Machine-learning estimates, not calculations

According to estimated HSE06, the Se_O-Y_Ge complex in quartz-type GeO2 (remark: shallow levels aren't counted) has a +2/+1 thermodynamic level (from VBM) of 1.35 eV.
At the ML-estimated HSE06 level, the first-neighbour pair formed by the Y_Ga substitutional defect and one Te atom in place of a host N atom in hexagonal GaN (remark: shallow levels aren't counted) shows a location of ε(+2/+1) above the valence band edge of 0.37 eV.